Estimates for ideal, clean interfaces

film of cubic TiC(100) on face-centered cubic Ac(111) by ML-predicted r2SCAN+rVV10 -> work of separation 2.14 J/m²
Pbcn Rh2S3(001) on P42/mnm MnO2(110) by ML-predicted r2SCAN+rVV10 -> work of separation 1.33 J/m²
film of cubic Si(111) on tetragonal AgTcO4(112) by ML-predicted r2SCAN+rVV10 -> work of separation 2.32 J/m²
film of tetragonal Co2B(101) on cubic MgPd(110) by ML-predicted r2SCAN+rVV10 -> work of separation 2.93 J/m²
Cmcm Nb2B3(010) on F-43m ZnSe(110) by ML-predicted r2SCAN+rVV10 (remark: this method failed a lab check: work of separation) -> work of separation 2.03 J/m²
film of cubic CdS(110) on tetragonal LaOCl(001) by ML-predicted r2SCAN+rVV10 -> work of separation 0.42 J/m²
I-42d CuInS2(110) on Cmcm Ca3VN3(001) by ML-predicted r2SCAN+rVV10 -> work of separation 1.41 J/m²
Fe(110) on TiSi2(010) (C54 structure) by ML-predicted r2SCAN+rVV10 (remark: this method has passed no lab check, and failed one on pairs that react) -> work of separation 4.05 J/m²